Neural-network predictions for real and hypothetical materials

When the (100) surface plane of CsAgCr2V4O14 in P2_1 is calculated with an ML model of the study of adsorption in HSE06+D4 (starting from r2SCAN's structures), the adsorption energy of OH by HSE06+D4 is 1.11 eV.
When the (001) surface plane of WCoP in Pnma is calculated with ML-RPBE, the adsorption energy of N by RPBE is -1.11 eV.
When the (310) surface plane of Rh2IrGa4 in Cmmm is calculated with ML-RPBE, the adsorption energy of OH by RPBE is 0.04 eV.
When the (001) surface plane of Dy2Co2Mg in Immm is calculated with ML-RPBE, the adsorption energy of N by RPBE is -1.39 eV.
We ran ML-RPBE on the (100) surface of Cu5AlSi2 in Pbam and found that its adsorption energy of N by RPBE is 0.31 eV.
We ran an ML model of the study of adsorption in HSE06+D4 (starting from r2SCAN's structures) on the (10-10) surface of Ra3CoIr2O9 in P63/mmc and found that its adsorption energy of H by HSE06+D4 is -1.34 eV.
We ran an ML model of the study of adsorption in HSE06 (starting from r2SCAN's structures) on the (0001) surface of Sr7P2O12 in R32 and found that its adsorption energy of H by HSE06 is -0.09 eV.
When the (109) surface plane of SrPd4Au2 in I4/mmm is calculated with ML-RPBE, the adsorption energy of S by RPBE is -1.41 eV.